Estimates from a network trained on simulations for known or invented materials:

formula	space group	functional	result
Hf2GeN4	P2_1/m	ML-DFT (r2SCAN)	valence-band hole effective mass 0.8 m₀
LaCu3Se3	R-3	ML-DFT (r2SCAN)	valence-band hole effective mass 0.7 m₀
PHSF2	P2_1/c	ML-r²SCAN+rVV10	valence-band hole effective mass 5 m₀
CsScP2Se6	P312	ML-r²SCAN+rVV10	valence-band hole effective mass 2.7 m₀
CaMgHg2S4	P21/c	ML-DFT (r2SCAN)	valence-band hole effective mass 1.6 m₀
Sr2TiMoO6	P2_1/c	ML-r²SCAN+U	valence-band hole effective mass 4 m₀
Li3ErI6	C2	ML-r²SCAN+rVV10	valence-band hole effective mass 1.3 m₀
BaMg2MoO6	C2/m	ML-DFT (r2SCAN)	valence-band hole effective mass 2.6 m₀
KCaAs3	C2/m	ML-r²SCAN+rVV10	valence-band hole effective mass 1.4 m₀
Li6BP(PO4)2	I-42m	ML-r²SCAN+rVV10	valence-band hole effective mass 1.2 m₀
CaSn3F12	I-42m	ML-DFT (r2SCAN)	valence-band hole effective mass 3.2 m₀
Y4Hf3O12	P-1	ML-DFT (r2SCAN)	valence-band hole effective mass 6 m₀
C10H19I2Sb3	P2_1	ML-r²SCAN+rVV10	valence-band hole effective mass 4 m₀
MgCo2O4	P4_122	ML-DFT (r2SCAN)	valence-band hole effective mass 6 m₀
CsHg3F7	C2/m	ML-DFT (r2SCAN)	valence-band hole effective mass 4 m₀
CoTcO4Cl	P-1	ML-r²SCAN+U	valence-band hole effective mass 6 m₀
Ba2NiTiO5	P4/mmm	ML-r²SCAN, averaged at 300 K, over all directions	average hole effective mass 1.5 m₀
Cs6BSb3	P2_1/m	ML-DFT (r2SCAN)	valence-band hole effective mass 2.1 m₀
Ac2H2SeS	P-3m1	ML-HSE06 with spin-orbit coupling where it matters, averaged at 300 K, over all directions	avg. mh* at the HSE06 level 0.8 m₀
Sr2BiSbS5	Cmc2_1	ML-r²SCAN+rVV10	valence-band hole effective mass 0.5 m₀
Mn3AlI7	R-3	ML-r²SCAN+U+rVV10	valence-band hole effective mass 2.4 m₀
Ca4PbTi3O12	P-1	ML-DFT (r2SCAN)	valence-band hole effective mass 3 m₀
BaLaCoMo2O8	P-4m2	ML-r²SCAN+U	valence-band hole effective mass 2.6 m₀
C15H11ClN2O	P-1	ML-r²SCAN+rVV10	valence-band hole effective mass 8 m₀